Estimates for ideal, clean interfaces

SrHg(111)/Ta(100) | ML-estimated r2SCAN+rVV10 | work of separation 2.13 J/m²
Pd3Sn(111)/SrCu2O2(100) | ML-estimated r2SCAN+rVV10 (remark: this method failed a lab check: work of separation) | work of separation 1.42 J/m²
Ce(001)/ζ-Fe2N-type Mo2C(110) stack | ML-estimated r2SCAN+rVV10 (remark: this method has passed no lab check, and failed one on pairs that react) | work of separation 3.95 J/m²
P4/mmm TaRu(101) on I4/mmm Ba2ZnN2(001) | ML-estimated r2SCAN+rVV10 (remark: this method failed a lab check: work of separation) | work of separation 2.33 J/m²
Ni2Si(100)/HoRh(110) | ML-estimated r2SCAN+rVV10 | work of separation 3.47 J/m²
Im-3m W(110) on Pm-3m TmAu(111) | ML-estimated r2SCAN+rVV10 | work of separation 3.22 J/m²
YCu5(0001)/Ta2Se(001) | ML-estimated r2SCAN+rVV10 | work of separation 1.15 J/m²
CoAl(100)/LaS(100) | ML-estimated r2SCAN+rVV10 | work of separation 3.17 J/m²
Zr5Si3(10-10)/PtSi(101) | ML-estimated r2SCAN+rVV10 | work of separation 3.8 J/m²
Ca2PI(10-14)/BaCeO3(001) | ML-estimated r2SCAN+rVV10 | work of separation 0.89 J/m²
P63/mmc Tb(0001) on P-3m1 Pr2O3(01-11) | ML-estimated r2SCAN+rVV10 (remark: this method failed a lab check: work of separation) | work of separation 1.76 J/m²
NbAs(001)/Mo3B2(201) | ML-estimated r2SCAN+rVV10 | work of separation 4.71 J/m²